Compound & Space group & Case & Method & Remark & Result \\
\hline
SrGeO3/KTaO3 heterostructure, strained to BaTiO3 (001) & - & - & an ML model of a dielectric-dependent hybrid + spin-orbit coupling & this method failed a lab check & valence-band offset (SrGeO3 minus KTaO3) 0.4 eV \\
N2TiZr (0001) & R-3m & - & ML-r²SCAN & - & r2SCAN-calculated fluorine adsorption energy ΔE_F -3.0 eV \\
Ca3Ni3O8Ti & R-3m & - & ML-HSE06 & - & estimated Eg 4.4 eV \\
KPr(SO4)2 & P-1 & - & ML-r²SCAN & - & ε(0) 8 \\
In(101)/YF3(111) interface & - & - & ML-r2SCAN+rVV10 with HSE06 band edges & - & Ec − EF at the interface 3.8 eV \\
a-Si0.59Zr0.27Al0.14OxNy (N/(N+O) = 0.47) & - & - & ML-r2SCAN with HSE06's shift & a learned potential made the glass; this method failed a lab check & estimated optical band gap (Tauc) 3.8 eV \\
YPd3/H-terminated diamond(110) & - & - & ML-r2SCAN with HSE06 band edges & this method failed a lab check & Ec − EF at the interface 4.5 eV \\
Au6MgMn6 (20-21) & P6/mmm & - & ML-RPBE & - & DFT (RPBE) adsorption energy for H* -0.2 eV \\
K solute in Au at 900 K & - & - & ML-r²SCAN & - & Gibbs free energy of grain boundary segregation -0.9 eV \\
Al2Co29Ge7 (0001) & P-31m & - & ML-r²SCAN & - & work function Φ 4.7 eV \\
SiTi (013) & Pnma & - & ML-RPBE & - & DFT (RPBE) adsorption energy for H* -0.1 eV \\
amorphous Al84Ti16 oxide & - & - & ML-r2SCAN+rVV10 & a learned potential made the glass & tensile modulus 158 GPa \\
F15P2SbZn & C2221 & - & ML-r2SCAN and r2SCAN+rVV10 & - & ε(0) 5.5 \\
a-SiO2-La2O3-SrO (23.3 mol% SrO and 16.3 mol% La2O3, balance SiO2) & - & - & ML-r²SCAN & a learned potential made the glass & ΔE_form -3.3 eV/atom \\
NiSi2(111)/HfSe2 monolayer junction & - & - & ML-r2SCAN+rVV10 with HSE06 band edges & this method failed a lab check & Ec − EF at the interface 0.3 eV \\
CuScSr2Zn6 & R-3m & - & ML-r²SCAN & - & bare plasma frequency ωpl 3.3 eV \\
Bi12SiO20 & I23 & - & ML-r²SCAN & - & ε∞ 5.5 \\
RhGaSn3 & P63mc & (11-20) surface & ML-r²SCAN & - & surface energy per unit area 0.6 J m⁻² \\
Au & - & phosphorus dissolved at low concentration & ML-r²SCAN & - & solution energy relative to the elemental solute 1.4 eV \\
LiRbSe & Cmcm & - & ML-HSE06 & - & estimated Eg 3.3 eV \\
Fe7Ni & Im-3m & (111) surface & ML-r²SCAN & - & surface energy per unit area 2.7 J m⁻² \\
Ba2CaSn2Sb4 & Pm & - & ML-r2SCAN+rVV10 & - & bare plasma frequency ωpl 1.8 eV \\
Br4Cu2V & P-42m & - & ML-r2SCAN+rVV10 & - & effective mass of holes 6 m₀ \\
Cd3SSe2 & Cc & Mg-for-Cd substitution & ML-r2SCAN+rVV10 with HSE06 band edges & further charges may be stable & donor level (+/0) above Ev 0.0 eV \\
P4/mbm V3B2(201) on F-43m TiPtGe(100) & - & - & ML-r2SCAN+rVV10 with HSE06 band edges & this method failed a lab check & Ec − EF at the interface 1.0 eV \\
InPd2Si & Cmm2 & - & ML-r²SCAN & - & bare plasma frequency ωpl 4.7 eV \\
monolayer WSi2N4 on TiS2 & - & - & ML-r2SCAN+rVV10 & - & unrelaxed work of adhesion 0.3 J m⁻² \\
MnSnZn4 & F-43m & - & ML-r2SCAN, quasi-harmonic to first order & - & r2SCAN-calculated average linear thermal expansivity at room temperature 24 ×10⁻⁶ K⁻¹ \\
Mn & I4/mmm & tin dissolved at low concentration & ML-r²SCAN & - & solution energy relative to the elemental solute 0.0 eV \\
a-B0.52Si0.35Y0.13OxNy (N/(N+O) = 0.43) & - & - & ML-r²SCAN & a learned potential made the glass & static relative permittivity 6.9 \\
a-As19Ge9Sb23Se11Te38 & - & - & ML-HSE06 & a learned potential made the glass & estimated band gap (tail states excluded) 1.4 eV \\
In0.1875Al0.8125As0.25Sb0.75/In0.75Al0.0625Ga0.1875As0.875Sb0.125 heterostructure, strained to InAs (110) & - & - & ML-HSE06 + spin-orbit coupling & this method failed a lab check & valence-band offset (In0.1875Al0.8125As0.25Sb0.75 minus In0.75Al0.0625Ga0.1875As0.875Sb0.125) 0.1 eV \\